Rough figures, taken from calculations and perturbed at random.

For Mg-vacancy-assisted migration of Mg-site Be in MgO (doubly negative), approximate r2SCAN meta-GGA gives the barrier to long-range migration in three dimensions as about 2.12 eV.
Note on Be migration by the interstitial mechanism in BN (P63/mmc, hexagonal, charge +2): migration barrier in the (0 0 1) plane with approximate HSE06 hybrid DFT is 0.37 eV.
For Cl migration by the interstitial mechanism in MgO (Fm-3m, rock-salt, charge -1), the approximate HSE06 hybrid DFT barrier to long-range migration in three dimensions is about 1.1 eV.
According to approximate r2SCAN meta-GGA, the Em along [0 0 1] for Na migration by the interstitial mechanism in SiO2 (P3221, α-quartz, charge +1) equals about 0.3 eV.
Turning to Pt-vacancy-assisted migration of Pt-site In in Pt, the approximate r2SCAN meta-GGA barrier to long-range migration in three dimensions amounts to 1.9 eV.
As for interstitial Br (Br_i) diffusion in AlN (singly negative) (remark: r2SCAN's barrier changed by +0.30 eV from the smaller supercell to the larger, so it may not be converged in the cell's size), the migration barrier in the (0 0 1) plane with approximate HSE06 hybrid DFT comes out at 1.32 eV.
What does approximate r2SCAN meta-GGA give for the Em along [0 0 1] of interstitial P (P_i) diffusion in ZrSiO4 (I4_1/amd, tetragonal, zircon-type, singly negative)? 0.47 eV.
The entry for interstitial Co (Co_i) diffusion in BeO (P6_3mc, hexagonal, wurtzite, net charge 0, unpaired electrons: 1) records the approximate r2SCAN meta-GGA migration barrier in the (0 0 1) plane as 0.18 eV.
For reference, the approximate HSE06 hybrid DFT barrier to long-range migration in three dimensions for Na migration by the interstitial mechanism in LaAlO3 (R-3c, rhombohedral, charge +1) is 0.82 eV.
The approximate HSE06 hybrid DFT barrier to long-range migration in three dimensions for B-vacancy-assisted migration of B-site In in BN (F-43m, cubic, zinc-blende, triply negative) is 3.75 eV.
Within the approximate HSE06 hybrid DFT approximation, the barrier to long-range migration in three dimensions for interstitial B (B_i) diffusion in SiC (F-43m, cubic, 3C, singly positive) (remark: The lowest form's or the saddle's largest moves, in the smaller cell and then in HSE06, add up to over 0.8 Å, so HSE06's value is less sure) takes the value about 1.08 eV.
System: Mg-vacancy-assisted migration of Mg-site Sn in MgO (net charge 0); functional: approximate HSE06 hybrid DFT; barrier to long-range migration in three dimensions: 3.20 eV.
Based on approximate r2SCAN meta-GGA, the barrier to long-range migration in three dimensions for Nb-vacancy-assisted migration of Nb-site Sn in Nb is estimated at about 0.71 eV.
Approximate r2SCAN meta-GGA puts the migration barrier in the (0 0 1) plane for interstitial Al (Al_i) diffusion in ZnO (triply positive) (remark: In r2SCAN a form with the displaced host atom further from the guest, or the host further rearranged, lies up to 0.3 eV below the lowest compact form) at 1.5 eV.
